# Neural-network predictions for real and hypothetical materials

[ML-r2SCANh] Ga2GeTe [I-42d], neutral missing tellurium atom (VTe): total magnetic moment change ΔM upon vacancy formation = 0.00 μB